Properties predicted by machine learning for known or invented materials:

When the junction between β-(In$_{0.125}$Ga$_{0.875}$)$_{2}$O$_{3}$ and β-Al$_{0.75}$In$_{0.5}$Ga$_{0.75}$O$_{3}$ on β-Al$_{1.5}$In$_{0.5}$O$_{3}$(−201) is calculated with an ML model of a dielectric-dependent hybrid + SOC (remark: this method failed a lab check), the hole barrier from the first layer into the second is -0.16 eV.

We ran ML-HSE06 + SOC on AlAs0.875P0.125/GaAs0.9375Sb0.0625 on GaAs(001) (remark: this method failed a lab check) and found that its hole barrier from the first layer into the second is -0.76 eV.

We ran ML-r²SCAN on the Li$_{2}$In$_{4}$NbVN$_{8}$(103) surface (P2$_{1}$) and found that its surface energy is 1.39 J/m2.

When the ScPt$_{4}$B$_{4}$(100) surface (P4$_{2}$/n) is calculated with ML-RPBE, the adsorption energy of CO by RPBE is -0.99 eV.

When the KCuSc$_{2}$Se$_{4}$(001) surface (Cmcm) (from the bulk band edges) is calculated with ML-HSE, the ionization energy is 5.00 eV.

We ran ML-r²SCAN on amorphous ITZO (Zn:In:Sn = 56:29:15) (remark: a learned potential made the glass) and found that its static dielectric constant is 14.6.

We ran ML-HSE06 + SOC on the junction between Si$_{0.6875}$Ge$_{0.21875}$Sn$_{0.09375}$ and SiSn (Sn content 6.25%) on Si(001) (remark: this method failed a lab check) and found that its electron barrier from the first layer into the second is -0.07 eV.

When the Th$_{3}$MnSnPd$_{3}$(100) surface (Cmcm) is calculated with ML-r²SCAN, the surface energy is 1.27 J/m2.

We ran ML-r²SCAN on Zr$_{5}$Bi (R32) and found that its formation energy is -0.13 eV/atom.

We ran ML-r2SCAN+rVV10 on amorphous Cu52Al48 oxide (remark: a learned potential made the glass) and found that its Young's modulus is 110 GPa.

When P-3m1 CaO2H2(0001) on P63mc InN(10-10) is calculated with ML-r2SCAN+rVV10 with HSE06 band edges, the valence offset (film less substrate) is -2.30 eV.

We ran ML-r2SCAN+rVV10 on BaFe$_{2}$Se$_{3}$ (Pm) (evaluated at temperature T = 300 K) and found that its isotopically pure lattice thermal conductivity is 0.56 W/(m K).

We ran ML-r²SCAN on amorphous Y-Cu-W (37 at.% Cu and 19 at.% W, balance Y) (remark: a learned potential made the glass) and found that its formation energy is 0.13 eV/atom.

When SrPt$_{6}$SiBi$_{3}$ (P-6m2) is calculated with ML-r²SCAN, the shear modulus is 23.9 GPa.

When Si0.6875Ge0.3125/MgS on Ge(001) is calculated with ML-HSE06 + SOC (remark: this method failed a lab check), the hole barrier from the first layer into the second is 2.34 eV.

When the neutral point defect Vac$_{Zr}$ in Zr$_{2}$V$_{3}$Si$_{4}$ (P2$_{1}$/c) (in the zirconium-rich limit) is calculated with ML-r²SCAN, the formation energy is 4.11 eV.

When amorphous La0.5Zn0.5O0.76N0.33 on GaN is calculated with ML-r2SCAN with hybrid band edges (remark: a learned potential made the glass; this method failed a lab check), the electron barrier is 0.36 eV.

When a film of KF(100) [Fm-3m] on SrZn$_{2}$P$_{2}$(0001) [P-3m1] is calculated with ML-r2SCAN+rVV10 with HSE06 band edges, the valence offset (film less substrate) is -5.15 eV.

We ran ML-HSE on GdTaO4 (P2/c) and found that its static dielectric constant is 16.1.

We ran ML-r2SCAN+rVV10 on the HfNbB(041) surface (Cmcm) and found that its work function is 4.33 eV.

We ran ML-r2SCAN+rVV10 on the V$_{2}$O$_{5}$(001) [P2$_{1}$/m]/PtS$_{2}$(0001) [P-3m1] interface (remark: this method failed a lab check) and found that its work of separation is 0.27 J/m².

When SrSnO3/SrZr0.5Sn0.5O3 on K0.5Na0.5TaO3(001) is calculated with an ML model of a dielectric-dependent hybrid + SOC (remark: this method failed a lab check), the electron barrier from the first layer into the second is 2.39 eV.

We ran ML-r2SCAN+rVV10 on the B$_{6}$P(01-12) [R-3m]/SnF$_{3}$(100) [Fm-3m] interface (remark: this method failed a lab check) and found that its work of separation is 1.89 J/m².

We ran ML-r2SCAN with HSE06 band edges on the point defect Ge$_{Pb}$ in PbGeO$_{4}$ (I4$_{1}$/a) (at the chemical potential limit most favorable to the defect) (remark: further charges may be stable) and found that its formation energy with Fermi level in mid gap is 1.37 eV.